Zr$_{2}$Re$_{3}$Os (P6$_{3}$/mmc, no. 194) was studied in ML-r²SCAN, where its permittivity at 633 nm (ε1) equals -0.2.
PbAs$_{2}$ (I4/mcm, no. 140) was studied in ML-r²SCAN, where its permittivity at 633 nm (ε1) equals 11.2.
Within ML-r²SCAN, Y2Ni4Si3Sb (P-4m2) is found to have a permittivity at 633 nm (ε1) of 1.2.
Within ML-r²SCAN, Y$_{5}$V$_{6}$FeSi$_{13}$ (I$\bar{4}$, no. 82) is found to have a permittivity at 633 nm (ε1) of 6.1.
Hf$_{2}$Zn$_{4}$Cu$_{3}$Ni$_{6}$ (Immm, no. 71) was studied in ML-r²SCAN, where its permittivity at 633 nm (ε1) equals -6.7.
Gd$_{2}$Co$_{3}$Cu$_{9}$P$_{7}$ (P$\bar{6}$, no. 174) was studied in ML-r²SCAN, where its permittivity at 633 nm (ε1) equals 7.7.
MgInPtAu$_{9}$ (Cmcm, no. 63) was studied in ML-r²SCAN, where its permittivity at 633 nm (ε1) equals -11.0.
Within ML-r²SCAN, ScY$_{2}$Rh$_{7}$Cu$_{2}$ (R$\bar{3}$m, no. 166) is found to have a permittivity at 633 nm (ε1) of -12.7.
Within ML-r²SCAN, Sc$_{2}$Co$_{2}$Ge (C2/c, no. 15) is found to have a permittivity at 633 nm (ε1) of 0.9.
Mg$_{3}$Sc$_{18}$Zn$_{3}$In$_{2}$Co$_{3}$ (P4/mmm, no. 123) was studied in ML-r²SCAN, where its permittivity at 633 nm (ε1) equals -2.6.
Cu$_{2}$NiIn (P4mm, no. 99) was studied in ML-r²SCAN, where its permittivity at 633 nm (ε1) equals -5.6.
La$_{2}$Ga$_{3}$Cu$_{2}$ (C2/m, no. 12) was studied in ML-r²SCAN, where its permittivity at 633 nm (ε1) equals -3.8.
Within ML-r²SCAN, LaV$_{2}$Zn$_{2}$Fe$_{2}$Ni (Cm, no. 8) is found to have a permittivity at 633 nm (ε1) of -0.3.
Zr$_{3}$Nb$_{14}$Al$_{5}$V$_{21}$Ni$_{7}$ (R$\bar{3}$m, no. 166) was studied in ML-r²SCAN, where its permittivity at 633 nm (ε1) equals -2.9.
Within ML-r²SCAN, Bi1 C2 Mn1 Sc4 (#187) is found to have a permittivity at 633 nm (ε1) of 2.5.
YVSe (Pnma, no. 62) was studied in ML-r²SCAN, where its permittivity at 633 nm (ε1) equals 4.6.
Within ML-r2SCAN+rVV10, Y$_{2}$Bi (I4/mmm, no. 139) is found to have a permittivity at 633 nm (ε1) of 5.6.
Within ML-r²SCAN, Mg$_{5}$Rh$_{6}$Zn (Cmmm, no. 65) is found to have a permittivity at 633 nm (ε1) of -4.4.
Within ML-r2SCAN+rVV10, NbAs$_{2}$Te$_{6}$ (C2/m, no. 12) is found to have a permittivity at 633 nm (ε1) of 7.6.
SmPd4Au4 (Pmmm) was studied in ML-r²SCAN, where its permittivity at 633 nm (ε1) equals -3.5.
Within ML-r²SCAN, Sc$_{3}$YIn$_{4}$ (P4/mmm, no. 123) is found to have a permittivity at 633 nm (ε1) of 0.7.
CaAgIn (P$\bar{6}$2m, no. 189) was studied in ML-r²SCAN, where its permittivity at 633 nm (ε1) equals -10.9.
Within ML-r²SCAN, LaTiIr$_{2}$Ga (I$\bar{4}$m2, no. 119) is found to have a permittivity at 633 nm (ε1) of 7.1.
OBi2 (P6/mmm) was studied in ML-r²SCAN, where its permittivity at 633 nm (ε1) equals 0.8.
Within ML-r²SCAN, In16Cu2Ag6P3Au12 (Cmmm) is found to have a permittivity at 633 nm (ε1) of -17.3.
Within ML-r²SCAN, Zn5Ga6Al (C2/m) is found to have a permittivity at 633 nm (ε1) of -26.2.
Within ML-r²SCAN, Au3Zn2Al2 (C2/m) is found to have a permittivity at 633 nm (ε1) of -12.2.
Within ML-r²SCAN, ZrVNi8Mo2As6 (P-3m1) is found to have a permittivity at 633 nm (ε1) of 4.5.
La2In4GeAs3Pd8 (P-4m2) was studied in ML-r²SCAN, where its permittivity at 633 nm (ε1) equals -1.6.
LaGaTe$_{6}$ (Amm2, no. 38) was studied in ML-r2SCAN+rVV10, where its permittivity at 633 nm (ε1) equals -0.8.
Within ML-r²SCAN, ZrTiRh (P4/mmm, no. 123) is found to have a permittivity at 633 nm (ε1) of -2.4.
Within ML-r²SCAN, Be1 Ca24 Cu12 Ga1 (#2) is found to have a permittivity at 633 nm (ε1) of -9.5.